Output of a DFT surrogate for materials that may not exist (not first-principles results):

According to ML-r2SCAN, quasi-harmonic to first order, Mg4In5Hg2Sb [P3m1] has an α_V/3 at 300 K (r2SCAN) of 21.8 ×10⁻⁶ K⁻¹.

According to ML-r2SCAN+rVV10, amorphous Zr57Y37Ta6 oxide (remark: a learned potential made the glass) has a mass per unit volume of 5.61 g/cm^3.

At the ML-r2SCANh level, ZnB2S4 [I-4] shows a static dielectric constant ε_0 of 8.0.

At the ML-r²SCAN level, NaZnRhF6 [P-31c] (for T = 300 K) shows a κ_lat without phonon-isotope scattering of 2.94 W/m·K.

At the ML-r2SCAN+rVV10 level, Pd(001) on top of TiC(110) (remark: this method failed a lab check) shows an interface separation energy of 4.54 J m⁻².

At the ML-RPBE level, the (015) surface plane of NbVZn3Cd [Immm] shows a ΔE_H (RPBE) of -0.58 eV.

According to ML-HSE06, Mg4Si3SnAs2P6 [P21] has a clamped-ion dielectric permittivity ε(∞) of 7.78.

At the ML-r2SCAN+rVV10 level, V(110) on top of CdF2(111) (remark: this method failed a lab check) shows an interface separation energy of 2.22 J m⁻².

At the ML-r²SCAN level, Sr4PdCu3 [Pmm2] shows an intrinsic resistivity at 300 K of 16.0 μΩ·cm.

According to ML-HSE06, Pr11V4O24 [R3] (remark: 4f levels left out) has an estimated band gap of 2.27 eV.

According to ML-r2SCAN with HSE06 band edges, a Sr dopant on an O site in Si3O4 [P42/mbc] (under the most favorable growth conditions for the defect) (remark: further charges may be stable) has a defect formation energy with E_F halfway between the VBM and CBM of 5.31 eV.

According to ML-r²SCAN, Li6Mn2ON2S [Pc] (at 300 K) has a κ_lat without phonon-isotope scattering of 3.8 W/m·K.

According to ML-r2SCAN+D4, Sc4Co2Ge2Se8S [P3m1] has an estimated band gap of 0.26 eV.

At the ML-r²SCAN level, In3Pd4Bi4 [P-43m] shows an estimated band gap of 0.00 eV.

According to ML-r2SCAN+rVV10, the 1L PtTe2/Zn(10-10) interface has an unrelaxed work of adhesion of 0.53 J m⁻².

According to ML-r²SCAN, LiAgF2 [C2/m] has an effective mass (holes) of 2.47 m₀.

At the ML-r²SCAN level, the (31-1) surface of Ga2Sn2O7 [C2/c] (from the bulk band edges) shows an ionisation energy of 7.83 eV.

At the ML-r2SCAN+U level, Ca4NiO6 [R-3c] shows an electron effective mass m* of 3.1 m₀.

According to ML-r²SCAN, V6W5Al [Immm] (remark: without LO-TO splitting) has a top zone-centre optical mode of 353 cm-1.

At the ML-r²SCAN level, KNaNbOF5 [C2/m] shows an effective mass (holes) of 24.3 m₀.

According to ML-r2SCAN+rVV10, UOCl3 [P42/mnm] (for T = 300 K) has a κ_lat without phonon-isotope scattering of 2.20 W/m·K.

At the ML-r2SCAN+rVV10 with HSE06 band edges level, PtAs2(100) on top of ZnCl2(010) shows a ΔE_v (PtAs2 relative to ZnCl2) of 2.74 eV.

At the ML-r²SCAN level, SrMgCo2Ge2 [I41/amd] shows a bulk modulus B of 66 GPa.

According to ML-r²SCAN, the a-SiO2/Ni3Ga interface (remark: a learned potential made the glass; this method failed a lab check) has an effective work function of 4.34 eV.